Provenance: each value below was estimated by a machine-learned model emulating the named method, and none was calculated or measured. Some random noise has been added.

[ML-HSE06] The binding energy (positive if they attract) (between neutral defects) for F substituting for O paired with Te substituting for O in ceria (CeO2) (Fm-3m) is about -0.4 eV.
For the binding energy Eb (energy released on pairing) for neutral pair from neutral constituents of the Ca_Al–Mg_Al pair in corundum (Al2O3), ML-HSE06 yields 0.0 eV.
Question: For the As$_{\mathrm{Te}}$–Ag$_{\mathrm{i}}$ complex in zinc blende ZnTe, what is the pair binding energy (neutral defects, energy released on pairing) in ML-HSE06? Answer: 1.7 eV.
[ML-HSE06] The binding energy (neutral defects, energy cost of separating the pair) for nitrogen-site phosphorus complexed with aluminum-site rhenium (PN–ReAl) in AlN (aluminum nitride) is 1.7 eV.
For a complex of an extra titanium atom on the monolayer and the zirconium-on-Mo substitution at nearest-neighbour separation in monolayer MoSe2, the pairing energy (isolated neutral defects minus neutral pair, positive if bound) at the ML-HSE06 level of theory is 1.9 eV.
